These calculated values have been blurred a little, so none is exact.

Applied to In_Ge or In_Si at the Si0.5Ge0.5/Ge(001) heterointerface (0.78·10¹⁴ at./cm²) (remark: the alloy is an ordered stand-in), approximate r2SCAN meta-GGA gives the segregation energy relative to bulk germanium as 0.02 eV.
Here the energy to transfer the dopant from the In0.5Al0.5P interior to the interface for Cu as an interstitial at the interface of In0.5Al0.5P on In0.5Ga0.5P(001) (1.55×10¹⁴ per cm²) is given by approximate HSE06 hybrid DFT as 0.0 eV.
Density functional theory with approximate HSE06 hybrid DFT puts the energy to transfer the dopant from the AlN interior to the interface for In_Al or In_Ga at the AlN/GaN(0001) interface (2.85·10¹⁴ at./cm²) at -0.01 eV.
In this work, the segregation energy relative to bulk silicon for the Si0.5Ge0.5/Si(110) heterojunction with S on an interfacial Ge or Si site (1.19·10¹⁴ at./cm²) (remark: the alloy is an ordered stand-in) at the approximate HSE06 hybrid DFT level is -0.14 eV.
According to approximate r2SCAN meta-GGA, the segregation energy relative to bulk germanium for Ge on (001)-oriented Si0.25Ge0.75 with Sb occupying Ge or Si lattice sites at the interface (0.79·10¹⁴ at./cm²) (remark: the alloy is an ordered stand-in) equals -0.01 eV.
System: the Si0.5Ge0.5/Si(111) heterojunction with N on an interfacial Ge or Si site (1.95·10¹⁴ at./cm²) (remark: another sort of site lies lower; the alloy is an ordered stand-in); functional: approximate r2SCAN meta-GGA; segregation energy relative to bulk silicon: -0.22 eV.
Turning to Cu as an interstitial at the interface of Si0.5Ge0.5 on Ge(001) (0.78×10¹⁴ per cm²) (remark: another sort of site lies lower; the alloy is an ordered stand-in), the approximate r2SCAN meta-GGA segregation energy relative to bulk germanium amounts to about -0.3 eV.
Next is Li in an interfacial interstitial site of the Ge-on-Si(001) heterostructure (1.69·10¹⁴ at./cm²), where approximate r2SCAN meta-GGA puts the segregation energy relative to bulk germanium at -0.2 eV.
For the energy to transfer the dopant from the GaAs interior to the interface for Mn_Al or Mn_Ga at the Al0.25Ga0.75As/GaAs(001) interface (1.56·10¹⁴ at./cm²), the approximate HSE06 hybrid DFT value is about -0.04 eV.
For the energy to transfer the dopant from the In0.5Ga0.5As interior to the interface of O_As or O_P at the In0.5Ga0.5As/InP(001) interface (1.43·10¹⁴ at./cm²), approximate HSE06 hybrid DFT yields -0.21 eV.
For In_Al or In_Ga at the AlN/GaN(0001) interface (2.85·10¹⁴ at./cm²), the energy to transfer the dopant from the AlN interior to the interface at the approximate r2SCAN meta-GGA level of theory is about -0.08 eV.
